Estimated by a model fitted to DFT

{"formula": "I41/amd MoB(001) on P-6m2 MoP(0001)", "xc": "ML-estimated r2SCAN+rVV10", "W_sep [J/m²]": 5.66}
{"formula": "Cmcm CaAg(010) on P6422 TaSi2(10-10)", "xc": "ML-estimated r2SCAN+rVV10", "W_sep [J/m²]": 2.11}
{"formula": "fcc Th(100)/orthorhombic Si2N2O(110) stack", "xc": "ML-estimated r2SCAN+rVV10", "remark": "this method failed a lab check: work of separation", "W_sep [J/m²]": 2.56}
{"formula": "cubic La(100)/pyrochlore Bi2Ru2O7(100) stack", "xc": "ML-estimated r2SCAN+rVV10", "W_sep [J/m²]": 5.87}
{"formula": "Fm-3m Ir(111) on Pnma Pt3Ge2(100)", "xc": "ML-estimated r2SCAN+rVV10", "W_sep [J/m²]": 3.52}
{"formula": "tetragonal CoPt(101)/rhombohedral RbIO3(11-20) stack", "xc": "ML-estimated r2SCAN+rVV10", "remark": "this method failed a lab check: work of separation", "W_sep [J/m²]": 0.92}
{"formula": "hexagonal Ru7B3(0001)/cubic YMg(100) stack", "xc": "ML-estimated r2SCAN+rVV10", "W_sep [J/m²]": 4.03}
{"formula": "orthorhombic Fe3C(010)/cubic LuPd(100) stack", "xc": "ML-estimated r2SCAN+rVV10", "W_sep [J/m²]": 3.27}
{"formula": "Ca(111) on ZrO2-terminated cubic perovskite-structured BaZrO3(001)", "xc": "ML-estimated r2SCAN+rVV10", "remark": "this method failed a lab check: a work of adhesion's change between two substrates", "W_sep [J/m²]": 1.23}
{"formula": "P63/mmc Ti(0001) on Fd-3m Ti2C(100)", "xc": "ML-estimated r2SCAN+rVV10", "W_sep [J/m²]": 3.73}
{"formula": "cubic ZrIr3(111)/hexagonal LaGa2(0001) stack", "xc": "ML-estimated r2SCAN+rVV10", "W_sep [J/m²]": 3.68}
{"formula": "rhombohedral Bi(0001)/hexagonal Hf5Al3N(0001) stack", "xc": "ML-estimated r2SCAN+rVV10", "W_sep [J/m²]": 1.83}
{"formula": "cubic V3Ge(110)/orthorhombic YGe3(010) stack", "xc": "ML-estimated r2SCAN+rVV10", "W_sep [J/m²]": 4.66}
{"formula": "tetragonal Zr2Ni(110)/cubic ScPt(111) stack", "xc": "ML-estimated r2SCAN+rVV10", "W_sep [J/m²]": 3.37}
{"formula": "hexagonal CaAgP(10-10)/cubic GaAs(111)A stack", "xc": "ML-estimated r2SCAN+rVV10", "W_sep [J/m²]": 1.62}
{"formula": "CrB-type NiB(110)/rhombohedral Ni3S2(10-11) stack", "xc": "ML-estimated r2SCAN+rVV10", "W_sep [J/m²]": 2.62}